Neural-network predictions for materials that may not exist (not first-principles results):

[ML-r2SCAN with HSE06 band edges] Nb5Si3–SiGe(110) interface (remark: this method failed a lab check): electron barrier height = 0.58 eV
[ML-RPBE] Cu4W5Au6 (space group No. 107), (001) facet: RPBE adsorption energy of CO = -0.43 eV
[ML-r2SCAN with HSE06's shift] amorphous SiAlON (23 at.% Si, 16.7 at.% Al, 38.6 at.% O and 21.7 at.% N) (remark: a learned potential made the glass; this method failed a lab check): predicted Tauc band gap = 5.36 eV
[ML-DFT (r2SCAN)] C10H8F6N8O (space group No. 9), (10-1) facet: ionization energy = 6.48 eV
[ML-DFT (r2SCAN)] Hf4In5Sb (space group P4/m), (120) surface: surface energy σ = 1.08 J m-2
[ML-hybrid DFT (HSE06)] CaYMn2O5 (space group No. 123): predicted band-gap energy = 0.00 eV
[ML-DFT (r2SCAN)] Sc11Ir4Y9 (space group Cmmm): predicted band-gap energy = 0.00 eV
[ML-DFT (r2SCAN)] Ti5Mo4Fe (space group No. 166), (10-17) facet: surface energy σ = 2.41 J m-2
[ML-r2SCAN+rVV10] bilayer Ta2Se3 (remark: this method failed a lab check): interlayer separation energy = 0.356 J m-2
[ML-DFT (r2SCAN)] amorphous Al39As17Sn5Se39 (remark: a learned potential made the glass): low-frequency dielectric constant = 11.8
[ML-DFT (r2SCAN)] Ti6ReO14 (space group P-421m), (100) surface: ionization energy = 5.73 eV
[ML-DFT (r2SCAN)] Rh2HfAl (space group I4/mmm): K_0 = 206 GPa
[ML-r2SCAN+rVV10] bilayer TaRuS4 (remark: this method failed a lab check): interlayer separation energy = 0.364 J m-2
[ML-DFT (r2SCAN)] amorphous hafnium aluminum tantalum oxide (Al/(Hf+Al+Ta) = 0.27, Ta/(Hf+Al+Ta) = 0.04) (remark: a learned potential made the glass): low-frequency dielectric constant = 16.7
[ML-r2SCAN with HSE06's shift] amorphous hafnium tungsten silicon indium oxide (W/(Hf+W+Si+In) = 0.29, Si/(Hf+W+Si+In) = 0.15, In/(Hf+W+Si+In) = 0.06) (remark: a learned potential made the glass; this method failed a lab check): predicted Tauc band gap = 4.26 eV
[ML-r2SCAN+rVV10] TiSbAs4Ru2Pt2 (space group No. 225), (311) facet: work function φ = 4.72 eV
[ML-DFT (r2SCAN)] Mo5Pr6 (space group No. 47): K_0 = 65 GPa
[ML-r2SCAN and r2SCAN+rVV10] Rb7Cu2Sb7Se14S3Br14 (space group No. 5): high-frequency dielectric constant = 5.65
[ML-DFT (r2SCAN)] Zr10Si3Ru3 (space group No. 193): bulk resistivity at room temperature = 148 μΩ-cm
[ML-r2SCAN with HSE06 band edges] SrVO3–AlGaN2(0001) interface (remark: this method failed a lab check): electron barrier height = 1.02 eV
[ML-DFT (r2SCAN)] Pa2N (space group No. 162), (10-10) facet: surface energy σ = 1.87 J m-2
[ML-DFT (r2SCAN)] KZn(MoO3)F (space group No. 188): high-frequency dielectric constant ε_∞ (r2SCAN) = 4.06
[ML-DFT (PBEsol)] ZrTaTc (space group I4mm): bulk resistivity at room temperature = 12.7 μΩ-cm
[ML-DFT (r2SCAN)] a-SiO2/a-HfO2 heterostructure with a ternary oxide interlayer of 75 cation% Nd and 25 cation% Ba (remark: a learned potential made the glass; this method failed a lab check; the HfO2 is largely crystalline): Vth change = -0.848 V